Please note that all values here are machine-learned estimates of the indicated method's results, not actual calculations or measurements. Some random noise has been added.

If estimated HSE06 is used for the F-on-Ge substitution with the Ge monovacancy as its nearest neighbour in SiGe, ordered as zinc blende (the real alloy is random), the resulting pair binding energy (energy of the isolated neutral defects minus that of the neutral pair) is 2.0 eV.
As for the O-on-N substitution and the Co_i defect in adjacent positions in the AlN (P63mc) lattice, the binding energy (energy released when two neutral defects form a neutral pair) with estimated HSE06 comes out at about 0.6 eV.
For the binding energy (cost of moving the two defects far apart, all species neutral) of SiGe, ordered as zinc blende (the real alloy is random) containing Cu at an interstitial site and As on the Si sublattice as nearest neighbours, estimated HSE06 yields 0.5 eV.
Within the estimated HSE06 approximation, the neutral complex binding energy for a complex of a single P atom replacing Si and one Br atom in place of a host Ge atom at nearest-neighbour separation in SiGe, ordered as zinc blende (the real alloy is random) takes the value 2.0 eV.
Entry for interstitial H at the SiGe(001) face beneath a layer of C49-TiSi2 (C49) (remark: an idealized interface): estimated r2SCAN interfacial segregation energy (energy at the preferred interface site, taking the semiconductor interior as zero) = -0.9 eV.
Note that the estimated HSE06 pair binding energy for Na at an interstitial site as a nearest neighbour of the Mg_Hf substitutional defect in HfO2 (Pca21) (remark: all defects neutral) is about 5.7 eV.
The short answer is that the estimated r2SCAN dopant segregation energy (positive if the dopant prefers the semiconductor interior to every interface site) for the ZrAg/Ge(001) heterointerface hosting an extra Ni atom between lattice sites (remark: an idealized interface) is about -2.0 eV.
[estimated HSE06] The defect-pair binding energy for substitutional Br on the O site paired with the O vacancy at nearest-neighbour distance in rutile TiO2 (remark: all defects neutral) is 0.8 eV.
Evaluating the interface segregation energy (referenced to the dopant inside the semiconductor, negative if the best interface site attracts it) for an interface between GdSi and Ge(110) containing substitutional Ga (remark: an idealized interface) with estimated r2SCAN gives about -0.3 eV.
With the estimated r2SCAN+rVV10 functional, the work of separation (relaxed separated slabs minus the joined interface, per unit area, with the impurity on its preferred side) for the Mo(110)-on-Co-ended CoSi(111) (FeSi structure) interface carrying 4.0 C atoms per square nanometre (remark: this method has passed no lab check, and failed one on pairs that react) works out to 4.0 J/m2.
We consider interstitial Pd at the boundary between Si(001) and a film of PdSn3 (remark: an idealized interface), for which the estimated r2SCAN interfacial segregation energy (energy at the preferred interface site, taking the semiconductor interior as zero) is about -2.1 eV.
Going by estimated HSE06, the pairing energy (isolated neutral defects minus neutral pair, positive if bound) for substitutional Sb on the Ge site as a nearest neighbour of substitutional Pd on the Ge site in SiGe, ordered as zinc blende (the real alloy is random) should be 1.1 eV.
When an extra Ag atom between lattice sites directly beside a substitutional Sn atom in germanium (remark: all defects neutral) is treated with estimated HSE06, the defect-pair binding energy is 0.3 eV.
